# Output of a DFT surrogate for known or invented materials

When RbCu2F5 (P21/c) is calculated with ML-r²SCAN shifted to the HSE06 gap, the RI (long-wavelength limit) is 1.532.
When RbLiNd2Ge4O16 (C2/c) is calculated with ML-r²SCAN shifted to the HSE06 gap, the RI (long-wavelength limit) is 1.70.
When FeBe3H4 (P-43m) is calculated with ML-r²SCAN shifted to the HSE06 gap, the RI (long-wavelength limit) is 2.57.
We ran ML-r²SCAN+rVV10 shifted to the HSE06 gap on CuGeO3 (Pmma) and found that its RI (long-wavelength limit) is 1.88.
We ran ML-r²SCAN+U shifted to the HSE06 gap on Bi2CoTcO6 (C2/c) and found that its RI (long-wavelength limit) is 2.63.
When MnP2O8 (P-3) is calculated with ML-r²SCAN+rVV10 shifted to the HSE06 gap, the RI (long-wavelength limit) is 2.10.
We ran ML-r²SCAN shifted to the HSE06 gap on PdSr3O4 (Cmmm) and found that its RI (long-wavelength limit) is 2.08.
We ran ML-r²SCAN+rVV10 shifted to the HSE06 gap on CaScTlTe3 (Cmcm) and found that its RI (long-wavelength limit) is 3.11.